formula	space group	case	functional	remark	result
bilayer Ta2Pd3Te5	-	-	ML-r2SCAN+rVV10	this method failed a lab check	work of separation 0.35 J/m²
silver	-	Co at infinite dilution	ML-DFT-r2SCAN	-	heat of solution from its element 1.2 eV
Ta$_2$O$_5$(100) (B-type pentoxide type)/Rh(001) interface	-	-	ML-r2SCAN+rVV10 with HSE06 band edges	-	electron barrier 1.4 eV
Al$_4$Ca$_2$HfNb	P31m	-	ML-DFT-r2SCAN	-	predicted band gap 0.0 eV
InNa$_3$O$_3$	P-1	-	an ML model of a calculation of effective masses (r2SCAN on HSE06's structure, without spin-orbit coupling)	-	mean hole mass 12 mₑ
F$_6$GaIn$_2$Tl	R-3	-	ML-DFT-r2SCAN	-	shear modulus 11 GPa
K$_3$S$_{16}$Se$_{12}$V	I2$_1$2$_1$2$_1$	-	ML-DFT-HSE06	-	electronic permittivity 4.9
amorphous Si23S27As50	-	-	ML-r2SCAN+rVV10	a learned potential made the glass	density 3.3 g/cm³